compound, symmetry, case, functional, result
PdPtY2, "Amm2, no. 38", -, ML-DFT (r2SCAN), interband ε2 (0.5 eV) 42
ScCoO3, "R3c, no. 161", -, ML-hybrid DFT (HSE06), estimated band gap with spin-orbit coupling 3.6 eV
AlSr2BaAs3, "P21/c, no. 14", -, ML-r²SCAN+rVV10, mean sound speed 2.6 km/s
ZrTiSi2O8, P21/m, at 300 K, ML-r²SCAN+U, lattice thermal conductivity 9 W/(m K)
ReMoAl2, "Fm-3m, no. 225", -, ML-DFT (r2SCAN), states at Fermi level 0.7 per eV per atom
CuNi9V2, "P4/mmm, no. 123", -, ML-DFT (r2SCAN), interband ε2 (1 eV) 76
W4Ti13N19, "P-3m1, no. 164", -, ML-DFT (r2SCAN), mean sound speed 5.3 km/s
Pd3Ir2Cu8Zn3, "C2/m, no. 12", -, ML-DFT (r2SCAN), largest atomic moment 0.39 μB